# Surrogate-model predictions for known or invented materials

According to ML-r²SCAN with HSE06's shift, SiBaOxNy glass (Si:Ba = 93:7, O:N = 58:42) (remark: a learned potential made the glass; this method failed a lab check) has an estimated Tauc gap energy ET of 5.1 eV.
At the ML-r²SCAN level, the (111) Ag2 In5 Y4 surface (space group #10) shows a surface energy per unit area of 1.0 J/m^2.
According to ML-r²SCAN, Ge6 Ti2 V1 (space group #225) has an average linear thermal expansion coefficient at 300 K of 12 ppm/K.
According to ML-r²SCAN+rVV10 with HSE06 band edges, Cr on Te's site in Zn2TeSe (space group P-4m2) (in the growth that favours it most) (remark: further charges may be stable) has a formation energy with the Fermi level at midgap of 1.9 eV.